| Formula | Symmetry | Theory | Density [g/cm³] |
|---|---|---|---|
| Fe3Cu14Hg3Ge7Se28 | P21/m | ML-r2SCANh | 5.84 |